Estimates for ideal, clean interfaces

| compound | method | remark | result |
|---|---|---|---|
| hexagonal Zn(0001) grown on rhombohedral PdCoO₂(0001) | ML-r2SCAN+rVV10 | - | interface separation energy 4.1 J/m^2 |
| Fm-3m Pt(111) on R-3m B6O(0001) | ML-r2SCAN+rVV10 | this method failed a lab check: work of separation | interface separation energy 4.6 J/m^2 |
| I4/m Ti5Se4(100) on R3m Sb2TeSe2(0001) | ML-r2SCAN+rVV10 | this method failed a lab check: work of separation | interface separation energy 0.3 J/m^2 |
| monoclinic TaTe₂(201̄) grown on 413 MAX phase AlTi₄N₃(0001) | ML-r2SCAN+rVV10 | - | interface separation energy 2.1 J/m^2 |
| rhombohedral Ti₅Al₂C₃(0001) grown on rhombohedral NaRhO₂(0001) | ML-r2SCAN+rVV10 | this method failed a lab check: work of separation | interface separation energy 0.9 J/m^2 |
| W(110) in contact with Cu₂O(111) (cuprite structure) | ML-r2SCAN+rVV10 | this method failed a lab check: a work of adhesion's change between two substrates | work of interfacial separation per unit area 3.2 J/m^2 |
| Cmcm TiSi2(010) on Fm-3m RbI(100) | ML-r2SCAN+rVV10 | this method failed a lab check: work of separation | interface separation energy 0.5 J/m^2 |
| bcc Na(110) grown on tetragonal MgH₂(101) | ML-r2SCAN+rVV10 | this method failed a lab check: work of separation | interface separation energy 0.5 J/m^2 |
| R-3m TlErS2(0001) on R3m InSe(0001) | ML-r2SCAN+rVV10 | - | interface separation energy 0.2 J/m^2 |
| rutile RuO₂(110) grown on cubic PbSe(110) | ML-r2SCAN+rVV10 | this method failed a lab check: work of separation | interface separation energy 0.8 J/m^2 |
| hexagonal WN(0001) grown on γ′-Cu₃Al(100) | ML-r2SCAN+rVV10 | - | interface separation energy 4.7 J/m^2 |
| P63/mmc Ti3SiC2(10-12) on P63/mmc Ru(10-11) | ML-r2SCAN+rVV10 | - | interface separation energy 4.5 J/m^2 |